Machine-learning estimates, not calculations

| crystal | symmetry | case | functional | migration barrier [eV] |
|---|---|---|---|---|
| MoS₂ | P6₃/mmc, #194 | Ta interstitial migration, bulk 2H, q=0 | ML-predicted DFT-HSE06 | 1.51 |
| ZrO₂ | P4₂/nmc, #137 | Fe–vacancy pair moving on the Zr sublattice, tetragonal, q=0 | surrogate DFT-r2SCAN | 3.28 |
| Y₂O₃ | Ia-3, #206 | Co interstitial migration, bixbyite, q=+3 | ML-predicted DFT-r2SCAN | 1.56 |
| LiTaO3 | R3c | As migration by the vacancy mechanism, rhombohedral, on O's site, paired with a vacancy of O, charge +3 | ML-estimated DFT-r2SCAN | 2.29 |
| CaF₂ | Fm-3m, #225 | Sn–vacancy pair moving on the Ca sublattice, fluorite-type, q=0 | ML-DFT-r2SCAN | 2.43 |
| ZnTe | F-43m, #216 | Cr interstitial migration, zinc-blende, q=+1 | ML-DFT-r2SCAN | 0.52 |
| ZnSe | F-43m, #216 | As interstitial migration, zinc-blende, q=-1 | ML-predicted DFT-r2SCAN | 0.71 |
| SiC | P6₃mc, #186 | Cl interstitial migration, 4H, q=+3 | surrogate DFT-HSE06 | 2.3 |
| GaN | P6₃mc, #186 | K–vacancy pair moving on the Ga sublattice, wurtzite, q=-5 | surrogate DFT-r2SCAN | 2.51 |
| YF₃ | Pnma, #62 | I–vacancy pair moving on the F sublattice, orthorhombic, q=+3 | surrogate DFT-r2SCAN | 1.65 |
| InP | F-43m, #216 | Cr interstitial migration, zinc-blende, q=+3 | estimated DFT-HSE06 | 1.5 |
| CdTe | F-43m | N migration by the vacancy mechanism, zinc-blende, on Te's site, paired with a vacancy of Te, charge +3 | surrogate DFT-r2SCAN | 1.22 |
| Ga2O3 | C2/m | vanadium migration by the interstitial mechanism, β-phase, charge +2 | ML-estimated DFT-r2SCAN | 0.94 |
| BN | P63/mmc | Pt migration by the interstitial mechanism, hexagonal, charge +1 | ML-DFT-r2SCAN | 0.39 |
| Nb | Im-3m | Sn migration by the vacancy mechanism, bcc, on Nb's site, paired with a vacancy of Nb | ML-estimated DFT-r2SCAN | 1.09 |
| YOF | R-3m, #166 | N interstitial migration, rhombohedral, q=-1 | ML-estimated DFT-r2SCAN | 1.5 |
| Si₂N₂O | Cmc2₁, #36 | Ba interstitial migration, orthorhombic, q=+2 | surrogate DFT-HSE06 | 1.22 |
| HfO2 | P21/c | Ni migration by the interstitial mechanism, monoclinic, charge +3 | ML-estimated DFT-HSE06 | 3.63 |
| TiO₂ | I4₁/amd, #141 | Co interstitial migration, anatase, q=+1 | ML-estimated DFT-HSE06 | 0.77 |
| InGaZnO4 | P2/m | Ta migration by the interstitial mechanism, ordered crystalline, charge +2 | ML-predicted DFT-r2SCAN | 1.14 |
| AlN | P6₃mc, #186 | Ta–vacancy pair moving on the Al sublattice, wurtzite, q=-1 | estimated DFT-r2SCAN | 2.91 |
| GaAs | F-43m, #216 | Cd–vacancy pair moving on the Ga sublattice, zinc-blende, q=-4 | ML-predicted DFT-HSE06 | 2.07 |
| BeO | P6₃mc, #186 | vanadium interstitial migration, wurtzite, q=0 | ML-estimated DFT-HSE06 | 1.4 |
| La₂O₃ | P-3m1, #164 | Ta interstitial migration, hexagonal, q=+3 | ML-estimated DFT-r2SCAN | 1.67 |
| HfSiO₄ | I4₁/amd, #141 | Mn interstitial migration, zircon-type, q=+3 | ML-estimated DFT-r2SCAN | 0.61 |
| GeO₂ | P4₂/mnm, #136 | Sr–vacancy pair moving on the Ge sublattice, rutile, q=-6 | surrogate DFT-r2SCAN | 2.73 |
| SnO₂ | P4₂/mnm, #136 | W interstitial migration, rutile, q=+1 | ML-estimated DFT-r2SCAN | 1.11 |
| ZnO | P6₃mc, #186 | As interstitial migration, wurtzite, q=+5 | ML-estimated DFT-r2SCAN | 1.97 |
| HfZrO₄ | Pc, #7 | Re interstitial migration, ordered ferroelectric, q=0 | ML-DFT-r2SCAN | 1.92 |
| TiN | Fm-3m | Ta migration by the vacancy mechanism, rock-salt, on N's site, paired with a vacancy of N | ML-estimated DFT-r2SCAN | 3.95 |
| Au | Fm-3m, #225 | Br–vacancy pair moving on the Au sublattice, fcc | surrogate DFT-r2SCAN | 0.52 |
| AlAs | F-43m | Ba migration by the vacancy mechanism, zinc-blende, on Al's site, paired with a vacancy of Al, charge -4 | ML-estimated DFT-r2SCAN | 2.37 |